Rough figures, taken from calculations and perturbed at random

1. HfO2 in Pca21, Sr on Hf's site next to Ti on Hf's site: approximate DFT-HSE06 ε(-3/-4) − E$_v$ 5.56 eV
2. 4H-SiC in P63mc, C on Si's site next to Ti on Si's site: approximate DFT-HSE06 association energy for (C$_{Si}$-Ti$_{Si}$)$^{-1}$ formed from C$_{Si}^{0}$ + Ti$_{Si}^{-1}$ (positive = bound) 0.7 eV
3. BN in F-43m, C on B's site next to O on N's site: approximate DFT-HSE06 association energy for (C$_{B}$-O$_{N}$)$^{+1}$ formed from C$_{B}^{0}$ + O$_{N}^{+1}$ (positive = bound) 1.76 eV
4. HfZrO4 in Pc, La on Hf's site next to N on O's site, an ordered alloy: approximate DFT-HSE06 association energy for neutral pair from neutral constituents (positive = bound) 1.21 eV
5. β-Si3N4 in P63/m, Mg on Si's site next to Ti on Si's site: approximate DFT-HSE06 ε(-1/-2) − E$_v$ 1.57 eV
6. corundum Al$_2$O$_3$, Al-vacancy-assisted migration of Al-site Hf, q = -2: approximate DFT-r2SCAN E$_m$ in the (0 0 1) plane 2.48 eV
7. zinc-blende Si$_{0.5}$Ge$_{0.5}$ in F-43m, complex of substitutional C on the Si site and substitutional C on the Si site, an ordered alloy: approximate DFT-HSE06 (remark: C_Si–C_Si can rearrange into a lower defect; C_Si(0) can rearrange into a lower defect) association energy for (C$_{Si}$-C$_{Si}$)$^{0}$ formed from C$_{Si}^{0}$ + C$_{Si}^{0}$ (positive = bound) 0.07 eV
8. MgO in Fm-3m, Na on Mg's site next to a vacancy of Mg: approximate DFT-HSE06 association energy for (Na$_{Mg}$-V$_{Mg}$)$^{-2}$ formed from Na$_{Mg}^{-1}$ + V$_{Mg}^{-1}$ (positive = bound) -0.19 eV
9. wurtzite GaN in P63mc, In on Ga's site next to a vacancy of N: approximate DFT-HSE06 association energy for neutral pair from neutral constituents (positive = bound) 1.39 eV
10. ZrO2 in P21/c, As migration by the interstitial mechanism, monoclinic, charge -1: approximate DFT-HSE06 E$_m$ in the (1 0 0) plane 1.75 eV
11. cubic diamond (C), complex of interstitial C and interstitial C: approximate DFT-HSE06 association energy for neutral pair from neutral constituents (positive = bound) 7.11 eV
12. Si-I, complex of the Na interstitial and a substitutional Pt atom: approximate DFT-HSE06 ε(0/-1) − E$_v$ 0.99 eV